All values below are estimates from a machine-learned model of what the named method would give, not calculations or measurements. Some random noise has been added.

Method: ML-estimated HSE06 hybrid DFT; property: binding energy (positive if they attract) (between neutral defects); structure: Se on Si's site next to Ta on Ge's site in zinc-blende SiGe (F-43m, an ordered alloy); value: 1.02 eV.
For In<sub>Ge</sub>–Cl<sub>i</sub> in diamond-cubic germanium (Fd-3m, No. 227), we find the ML-estimated HSE06 hybrid DFT pair binding energy (positive means attraction) for neutral defects to be 0.8 eV.
ML-estimated r2SCAN meta-GGA | Sn on Si(001) with one B atom in an interstitial position at the interface (remark: an idealized interface) | energy of segregation (dopant at the optimal interface site minus dopant in the semiconductor) | -1.9 eV
The separation energy per unit area (after relaxation, impurity kept on the side that minimizes the energy) obtained with ML-estimated r2SCAN meta-GGA for La₂SiO₅(100) (X1 oxyorthosilicate structure) covered first with 5.7e14 atoms/cm² of Cl and then with Pt(001) (remark: not checked against measurements) is 0.2 J/m².
For a system consisting of the Pt(001)/Y₂Si₂O₇(110) (thortveitite structure) junction incorporating a sheet density of 1.4e15 O atoms per cm² (remark: this method failed a lab check: a work of adhesion's change between two substrates), the ML-estimated r2SCAN+rVV10 interfacial work of separation (both surfaces relaxed, impurity retained by the one that binds it more strongly) is 0.93 J/m².
For a vacancy decorated with two Se on adjacent substitutional sites in diamond-cubic germanium (Fd-3m) after capturing the Pt_i defect (remark: all defects neutral), ML-estimated HSE06 hybrid DFT gives the interstitial-to-cluster binding energy as 2.5 eV.
